Compound	Space group	Case	Method	Result
AgMgNiF6	#15	-	ML-r²SCAN+U+rVV10	lead of parallel spins over the best other order -22 meV per magnetic atom
CdTiN2 (010) surface	#33	from the bulk band edges	ML-r²SCAN	electron affinity 2.9 eV